Surrogate-model predictions

ML-r2SCAN gives the S_Ag–V_Ag complex in fcc Ag a hopping barrier for long-range diffusion of 0.46 eV. ML-r2SCAN gives N migration by the interstitial mechanism in ZnO (P63mc) (wurtzite, charge 0) an activation energy for migration of 1.7 eV. surrogate HSE06 predicts that diffusing Co interstitials in charge state 0 in BN (F-43m) (zinc-blende) has a migration enthalpy of 0.68 eV. ML-estimated r2SCAN predicts that P in interstitial configuration in charge state +5 in cuprite Cu2O has a rate-limiting migration barrier of 1.35 eV. ML-predicted r2SCAN predicts that the 0 state of Cu_i in SiO2 (P3221) (α-quartz) has an activation energy for migration of 0.14 eV. estimated r2SCAN gives diffusing Se interstitials, q = -2 in SiGe, ordered as zinc blende (the real alloy is random) a migration energy of 1.24 eV. ML-predicted HSE06 predicts that mobile interstitial S in the 0 charge state in zinc-blende AlAs has a rate-limiting migration barrier of 1.14 eV. ML-predicted HSE06 predicts that migration of interstitial selenium in Al2O3 (C2/m) (θ-phase, charge 0) has a hopping barrier for long-range diffusion of 0.21 eV. ML-r2SCAN predicts that arsenic hopping via vacancies in ZnS (F-43m) (zinc-blende, on S's site, paired with a vacancy of S, charge -1) has a migration energy of 2.69 eV. ML-r2SCAN gives the Hf_Zn–V_Zn complex with charge 0 in zinc-blende ZnSe a long-range migration barrier of 1.61 eV. ML-estimated HSE06 predicts that interstitial Co, q = +3 in MgO (Fm-3m) (rock-salt) has a rate-limiting migration barrier of 0.97 eV. ML-predicted r2SCAN predicts that C-site Bi with an adjacent C vacancy, q = -1 in SiC (4H) has a migration enthalpy of 4.77 eV. estimated r2SCAN gives Ti interstitial in charge state +1 in Si3N4 (P63/m) (β-phase) a migration energy of 0.82 eV. ML-r2SCAN predicts that substitutional Sn on the Si sublattice diffusing with a Si vacancy in CoSi2 (Fm-3m) (fluorite-type) has a hopping barrier for long-range diffusion of 2.12 eV. ML-estimated r2SCAN predicts that interstitially diffusing Mo, q = +6 in tetragonal ZrO2 has a kinetic barrier to long-range diffusion of 3.01 eV. surrogate r2SCAN predicts that Pt on Zr moving with a neighbouring V_Zr in ZrN (rock-salt) has a migration barrier of 3.69 eV. ML-HSE06 gives Ti migration by the interstitial mechanism in WSe2 (P63/mmc) (bulk 2H, charge 0) a kinetic barrier to long-range diffusion of 1.53 eV. ML-predicted r2SCAN predicts that boron migration by the vacancy mechanism in CaF2 (Fm-3m) (fluorite-type, on Ca's site, paired with a vacancy of Ca, charge -1) has a migration energy of 1.5 eV. ML-predicted r2SCAN predicts that the interstitial F atom in orthorhombic NiSi has a migration barrier of 0.51 eV. ML-predicted r2SCAN gives the 0 state of Hf interstitial in AlN (wurtzite) a diffusion barrier of 1.85 eV. ML-estimated r2SCAN predicts that mobile interstitial P [+1] in GaN (wurtzite) has an energy barrier for diffusion (excluding formation) of 1.26 eV. ML-r2SCAN predicts that the interstitial W atom carrying total charge 0 in In0.5Ga0.5As, with In and Ga in alternate (001) planes (the real alloy is mostly random) has a diffusion barrier of 0.75 eV. surrogate r2SCAN gives Fe interstitial in charge state 0 in β-Ga2O3 a hopping barrier for long-range diffusion of 0.15 eV.